{"compound": "Mg3PtSn", "space_group": "C2/m", "method": "ML-r2SCAN", "elastic stiffness C66 [GPa]": 25.9}
{"compound": "Na2CuGaF6", "space_group": "P-1", "method": "ML-r2SCAN", "elastic stiffness C66 [GPa]": 19.7}
{"compound": "Y4MnPd3", "space_group": "Pmm2, No. 25", "method": "ML-r2SCAN", "elastic stiffness C66 [GPa]": 37.0}
{"compound": "Ba4SiSn2Pd", "space_group": "C2/c", "method": "ML-r2SCAN", "elastic stiffness C66 [GPa]": 15.9}
{"compound": "AgSnP2Te6", "space_group": "Amm2, No. 38", "method": "ML-r2SCAN+rVV10", "elastic stiffness C66 [GPa]": 15.3}
{"compound": "Mo2ZnB2", "space_group": "P4/mbm, No. 127", "method": "ML-r2SCAN", "elastic stiffness C66 [GPa]": 174.1}
{"compound": "CaGa6Ag10", "space_group": "I4/mmm, No. 139", "method": "ML-r2SCAN", "elastic stiffness C66 [GPa]": 24.3}
{"compound": "ScZrGa", "space_group": "Cmcm, No. 63", "method": "ML-r2SCAN", "elastic stiffness C66 [GPa]": 65.8}